Machine-learning estimates for materials that may not exist (not calculations)

1. R-3m CdCN2(11-20) on R-3m RbDyS2(0001): ML-r²SCAN+rVV10 with HSE06 band edges (remark: 4f levels left out) VBO (film − the substrate) -1.76 eV
2. Sr8MoSn4Ta3O24 (#2), neutral O vacancy, O-rich: ML-r2SCAN energy of formation 4.55 eV
3. Mn8As2P3 (#38): ML-r²SCAN+rVV10 plasma energy ħω_p 1.79 eV
4. AuAl8 (#139): ML-r2SCAN predicted electronic band gap 0.00 eV
5. NaSi2BiI2Cl8 (#15): ML-HSE06 predicted electronic band gap 3.58 eV
6. BaIn4O7 (#63): ML-HSE06 high-frequency dielectric constant 4.02
7. Mg4Se3S (#186): ML-r2SCAN B0 53 GPa
8. Nb3V3Cr3B2O4 (C2/m): ML-PBEsol ΔHf -1.27 eV atom⁻¹
9. TlAuTe (#61), temperature: 300: ML-r2SCAN direction-averaged phonon thermal conductivity of the isotopically pure crystal at 300 K from the Boltzmann transport equation with r2SCAN 0.46 W m⁻¹ K⁻¹
10. Li12Ta2V2GeS18 (#115), calculated at 300 K: ML-r2SCAN isotope-pure lattice thermal conductivity (LTC) 1.91 W m⁻¹ K⁻¹
11. La2O3-doped TiO2 glass (17.6 mol% La2O3): ML-r²SCAN with HSE06's shift (remark: a learned potential made the glass; this method failed a lab check) predicted Tauc band gap 4.27 eV
12. Cd0.25Mg0.75S0.875Se0.125/Si0.34375Ge0.5625Sn0.09375 heterojunction grown on Ge(001): ML-HSE06+SOC (remark: this method failed a lab check) VBO (first layer − the second layer) -2.27 eV
13. Cs2K2ZrTiF12 (#3), neutral Ti vacancy, Ti-rich: ML-r2SCAN energy of formation 16.49 eV
14. BiSc0.5Al0.5O3/Sr0.5Ba0.5ZrO3 heterojunction grown on SrSn0.75Ti0.25O3(001): an ML model of a dielectric-dependent hybrid+SOC (remark: this method failed a lab check) CBO (second layer − the first layer) 1.17 eV
15. AlW3 (P4/nmm), (118) surface: ML-r2SCAN E_vac − EF 4.53 eV
16. Ge7Co (P-6m2): ML-r2SCAN B0 81 GPa